Rough figures, taken from calculations and perturbed at random.

For the p-type SBH of tetragonal PaAs$_2$(001) on a tetragonal Ba$_2$PbO$_4$(001) substrate (remark: this method failed a lab check: a barrier's change between two metals on one substrate), approximate r2SCAN+rVV10 with HSE06 band edges yields about 2.15 eV.
What does approximate DFT (r2SCAN) give for the (4-/6-) transition level above the valence band of C on Al's site next to N on O's site in alpha-Al2O3 (R-3c) (remark: C_Al–N_O(-4) has rearranged away from the named sites; C_Al–N_O(-4) may not be converged; C_Al–N_O(-6) can rearrange into a lower defect; C_Al–N_O(-6) has rearranged away from the named sites; some electrons of C_Al–N_O(-6) may be the host's own; C_Al–N_O(-6) may not be converged; the host may rearrange around C_Al–N_O(-6); the host may rearrange around C_Al–N_O(-4))? about 7.3 eV.
System: the Sc-for-Ga or Sc-for-In substitution at the heterointerface of In$_{0.25}$Ga$_{0.75}$As on (001)-oriented GaAs (0.78×10¹⁴ per cm²); functional: approximate DFT (r2SCAN); interface segregation energy with respect to a bulk-like site in GaAs: about -0.2 eV.
For the upper limit on E$_{mig}$ for 3D diffusion of W migration by the vacancy mechanism in SnO2 (P42/mnm, rutile, on Sn's site, paired with a vacancy of Sn, charge -2), approximate DFT (r2SCAN) yields 5.71 eV.
For the hydrogen interstitial at the interface between In$_{0.5}$Ga$_{0.5}$As and the InP(001) substrate (1.43×10¹⁴ per cm²), the energy of an interstitial in bulk In$_{0.5}$Ga$_{0.5}$As relative to the main interface site expected from approximate hybrid DFT (HSE06) is 0.0 eV.
Note that the approximate r2SCAN+rVV10 with HSE06 band edges electron barrier from BN into PbO for monolayer PbO stacked on monolayer BN is about -0.63 eV.
Property: 3D migration barrier; system: Sn migration by the interstitial mechanism in LaAlO3 (R-3c, rhombohedral, charge +4) (remark: In r2SCAN a form with the displaced host atom further from the guest, or the host further rearranged, lies up to 0.5 eV below the lowest compact form); approximate DFT (r2SCAN) value: 2.6 eV.
For a defect pair of aluminum on the hafnium site and tantalum on the hafnium site in baddeleyite-type HfO$_2$ (remark: the host may rearrange around Al_Hf–Ta_Hf(+2)), the (2+/1+) double donor level below the conduction band expected from approximate hybrid DFT (HSE06) is 5.08 eV.
The value we adopt for the approximate DFT (r2SCAN) segregation energy relative to bulk silicon of Si$_{0.75}$Ge$_{0.25}$ on (110) Si with B substitution for either Ge or Si at the interface (1.19×10¹⁴ per cm²) (remark: the alloy is an ordered stand-in) is about -0.2 eV.
